Approximate values from a learned model for possibly hypothetical materials (not first-principles results):

- CaMnCr4Se8 (F-43m): ML-DFT-HSE06 ion-clamped dielectric constant 8.2
- CoInF6 (P-1, no. 2): ML-r2SCAN+U shear modulus 26.3 GPa